Surrogate-model predictions

Formula, Functional, Remark, Work of interfacial separation per unit area [J/m^2]
Os(0001) on NaTaO3(001) (orthorhombic perovskite structure), surrogate r²SCAN+rVV10, this method failed a lab check: a work of adhesion's change between two substrates, 1.14